1. Sr3Hf2NiSeO7 (space group #160): ML-DFT-r2SCAN ε∞ (r2SCAN) 4.61
2. C21H48N3NaZn (space group P1): ML-DFT-HSE06 high-frequency dielectric constant ε∞ 2.35
3. CaZn4CdHg2S8 (space group Imma): ML-DFT-HSE06 high-frequency dielectric constant ε∞ 5.69
4. SnGe2PbS4 (space group Ama2): ML-HSEsol high-frequency dielectric constant ε∞ 10.3